According to ML-r²SCAN, the monoclinic Ag$_2$Au$_7$Ga$_3$O$_6$(10$\bar{1}$) surface (space group C2/m) has a surface energy of 0.8 J/m².
At the ML-r2SCAN+rVV10 level, tetragonal SrGa$_2$Te$_4$ (space group I422) shows an electron effective mass of 0.23 electron masses.
According to ML-r²SCAN, orthorhombic Hf$_2$Zr$_{15}$Sc$_2$Ge$_2$ (space group Cmmm) has a shear modulus of 44 GPa.
At the ML-r2SCAN+rVV10 with HSE06 band edges level, a carbon atom occupying an antimony lattice site (C$_\text{Sb}$) in rhombohedral Ge$_3$TaSb$_{23}$Se$_{43}$ (space group R3) (remark: further charges may be stable) shows a transition level above valence band (0/-1) of 0.2 eV.
At the ML-HSE level, orthorhombic MgZnGeO$_4$ (space group Cmcm) shows a predicted band gap of 4.0 eV.
According to ML-r²SCAN, the interface between BeCu and β-Ga$_2$O$_3$(010) has an interface energy of -0.8 J/m².
At the ML-r2SCAN+rVV10 with HSE06 band edges level, monolayer GaSe on Mo(100) (remark: this method failed a lab check) shows an electron barrier of 1.6 eV.
According to ML-r2SCAN with HSE06's shift, amorphous Nb–Ti–W–Si–O (12.6 at.% Nb, 7.9 at.% Ti, 5.6 at.% W, 3.2 at.% Si and 70.6 at.% O) (remark: a learned potential made the glass; this method failed a lab check) has a predicted Tauc gap of 4.1 eV.
At the ML-r²SCAN level, monoclinic Ca$_4$Zn$_2$Hg$_3$O$_9$ (space group C2/c) shows a predicted band gap of 2.2 eV.
At the ML-PBEsol + spin-orbit coupling level, hexagonal La$_3$MnGa$_4$AgAu$_4$ (space group P$\bar{6}$2m) shows a phonon-limited resistivity at 300 K of 81 μΩ cm.
According to ML-r²SCAN, a neutral N vacancy in Cr7RuN16 (space group P-6m2) (N-rich) has a formation energy of 0.7 eV.
At the ML-r²SCAN level, the (010) surface of ScZr3N5 (space group P-1) shows an ionization energy of 4.4 eV.
According to ML-r²SCAN, amorphous Al–Ti–Ta–O (22 at.% Al, 12.8 at.% Ti, 1.8 at.% Ta and 63.3 at.% O) (remark: a learned potential made the glass) has a static dielectric constant of 15.
At the ML-r2SCAN+U level, triclinic Mn$_{15}$O$_{28}$ (space group P$\bar{1}$) shows a shear modulus of 87 GPa.
According to ML-r²SCAN, the trigonal Sr$_4$GaP$_7$Ir$_7$Rh(01$\bar{1}$3) surface (space group P3m1) has a work function of 3.8 eV.
According to ML-RPBE, the rhombohedral Ga$_6$Pt$_7$(0001) surface (space group R$\bar{3}$m) has an adsorption energy of H by RPBE of -0.2 eV.
According to ML-r2SCAN+rVV10 with HSE06 band edges, a cobalt atom occupying a cadmium lattice site (Co$_\text{Cd}$) in tetragonal AgCd$_2$InSe$_4$ (space group I$\bar{4}$2m) (Δμ at the growth limit of lowest defect ΔH$_f$) (remark: further charges may be stable) has a formation energy with Fermi level in mid gap of 0.3 eV.
According to an ML model of a learned potential, amorphous Sb96Ta4 oxide has a density of 4.5 g/cm³.
According to ML-HSE, a vacancy on the tellurium sublattice (V$_\text{Te}$) in trigonal ScAl$_3$Te$_6$ (space group P$\bar{3}$1c) (remark: further charges may be stable) has a transition level above valence band (+1/0) of 0.8 eV.
According to ML-r²SCAN, a gallium atom occupying a silicon lattice site (Ga$_\text{Si}$) in tetragonal HfSiO$_4$ (space group I4$_1$/amd) (remark: further charges may be stable) has a transition level above valence band (0/-1) of 0.9 eV.
According to ML-r²SCAN, a dilute Co solute in hexagonal Hf (space group P6$_3$/mmc) has a heat of solution from its element of 1.1 eV.
According to ML-r²SCAN, amorphous SiO$_2$/HfO$_2$ with a mixed-oxide dipole layer (75% V, 25% Ca) (remark: a learned potential made the glass; this method failed a lab check; the HfO2 is largely crystalline) has a threshold shift of -0.36 V.
At the ML-HSE level, the monoclinic GeSe$_2$(100) surface (space group P2$_1$/c) (from the bulk band edges) shows an ionization energy of 6.3 eV.
According to ML-r2SCAN+rVV10, Cs6ScS4 (space group P63mc) has a predicted band gap of 0.0 eV.